Estimates from a network trained on simulations for known or invented materials (not simulated directly):

PdI2O6 homobilayer by ML-r2SCAN+rVV10 (remark: this method failed a lab check) → work of separation W_sep 0.803 J/m²
Ca2La2O5 (Cmce) by ML-r2SCAN → electronic dielectric constant 4.30
CoAl(110)/zabuyelite-structured Li2CO3(001) by ML-r2SCAN+rVV10 (remark: this method failed a lab check) → W_sep 0.33 J/m²
3C-SiC(110)/ScSe interface by ML-r2SCAN with HSE06 band edges (remark: this method failed a lab check) → n-type Schottky barrier height 0.77 eV